Calculated results with some random noise added

compound  case  theory  binding energy (positive if they attract) (between neutral defects) [eV]
bixbyite In2O3  Ti on In's site next to interstitial H  approximate HSE06  -0.34